Q: What does ML-DFT-r2SCAN give for the (110) surface of SrHfPt2 [P4/mmm]?
A: The work function is 3.08 eV.